Formula & Space group & Functional & Mean interband ε2 from 800 to 2500 nm \\
\hline
monoclinic Al$_9$Rh$_2$ & P2$_1$/c & ML-r2SCAN & 38.9 \\